# Predictions of a model fitted to DFT for possibly hypothetical materials (not simulated directly)

TlScGeI6 in P312, No. 149 | ML-HSE06 | optical permittivity ε_opt: 5.19
In0.625Al0.0625Ga0.3125As/InxGa1−xAs (x = 0.5625) heterojunction on a (001) GaAs substrate | ML-HSE06 + spin-orbit coupling (remark: this method failed a lab check) | CBO (In0.5625Ga0.4375As − In0.625Al0.0625Ga0.3125As): 0.00 eV
amorphous H54Si46 oxynitride with 35% N | ML-r2SCAN with HSE06's shift (remark: a learned potential made the glass; this method failed a lab check) | estimated optical band gap (Tauc): 5.55 eV
K3NbTeS3 in P-1 | ML-r2SCAN+rVV10 | shear modulus μ: 7.7 GPa
Y0.5Ti0.5O1.5N0.17/4H-SiC | ML-r2SCAN with hybrid band edges (remark: a learned potential made the glass; this method failed a lab check) | CBO (Y0.5Ti0.5O1.5N0.17 minus 4H-SiC): -0.38 eV
ThO2(111) covered by Na(110) | ML-r2SCAN+rVV10 (remark: this method failed a lab check) | work of separation W_sep: 0.41 J m-2
Na2CePuS4 in P2/m | ML-r2SCAN | m_h*: 7.8 m₀
BaSO4 in Cmcm, No. 63, (021) slab, from the bulk band edges | ML-HSE06 | E_vac − E_VBM: 7.11 eV
Ra4Nb14O23 in Cmmm, neutral Nb vacancy, Nb-rich | ML-r2SCAN | energy of formation: 2.18 eV
Sr2LaMg9Co4Ir2 in C2/m, No. 12 | ML-r2SCAN | shear modulus μ: 27.8 GPa
Ti2GeO6 in Pbcn, No. 60, neutral oxygen-site vacancy (VO), in the oxygen-rich limit | ML-r2SCAN | energy of formation: 4.70 eV
BiRu2O7 in I212121, No. 24 | ML-r2SCAN | estimated band gap: 0.00 eV